Estimated by a model fitted to DFT

Q: What does estimated r2SCAN give for the +3 state of In in interstitial configuration in 3C-SiC?
A: The migration barrier is 3.46 eV.

Task: estimate the surrogate HSE06 result for substitutional Re on the Ga sublattice next to a Be_i interstitial in zinc-blende GaAs [F-43m].
Answer: binding energy of the +1 complex 1.16 eV

Q: What does ML-HSE06 give for a nearest-neighbor pair of Si at a Hf site and a B atom occupying a Hf site in monoclinic HfO2 [P21/c]?
A: The energy released by the reaction B_Hf(+2) + Si_Hf(+1) → B_Hf–Si_Hf(+3) is 0.88 eV.

Q: What does surrogate r2SCAN give for C hopping via vacancies in ZrO2 [P21/c] (monoclinic, on O's site, paired with a vacancy of O, charge +2)?
A: The migration energy is 2.23 eV.

Task: estimate the ML-HSE06 result for substitutional Li on the Ga sublattice paired with Te replacing a N atom in wurtzite GaN [P63mc] (remark: shallow levels aren't counted).
Answer: +1/0 charge-state transition energy above the VBM 1.1 eV

Task: estimate the ML-HSE06 result for a nearest-neighbor pair of a Ge atom occupying a Hf site and Ga substituting for Zr in HfZrO4 [Pc] (an ordered alloy).
Answer: binding energy (positive if they attract) (Ga_Zr(-1) + Ge_Hf(-2) → Ga_Zr–Ge_Hf(-3)) 0.05 eV

Task: estimate the surrogate HSE06 result for Cl on Se's site next to interstitial Cr in zinc-blende ZnSe [F-43m] (remark: shallow levels aren't counted).
Answer: distance of the +1/0 level below the conduction band 0.07 eV

Task: estimate the estimated r2SCAN result for Br_O–V_O pair with charge +1 in MgO (rock-salt).
Answer: rate-limiting migration barrier 4.61 eV

Task: estimate the ML-estimated HSE06 result for the K_Si-Ni_i complex in zircon-type HfSiO4.
Answer: binding energy associated with K_Si(+1) + Ni_i(+3) → K_Si–Ni_i(+4) 0.27 eV

Q: What does ML-predicted HSE06 give for an interstitial Cu atom adjacent to the Li interstitial in zinc-blende ZnS?
A: The fixed-charge binding energy for Cu_i(-1) + Li_i(+1) → Cu_i–Li_i(0) is 1.02 eV.

Task: estimate the surrogate r2SCAN result for Ru migration by the interstitial mechanism in Al2O3 [C2/m] (θ-phase, charge +2).
Answer: energy barrier for diffusion (excluding formation) 1.13 eV

Task: estimate the surrogate HSE06 result for a nearest-neighbor pair of a Sn_Ge substitution and fluorine replacing a germanium atom in germanium.
Answer: binding energy (positive if they attract) (between neutral defects) 0.73 eV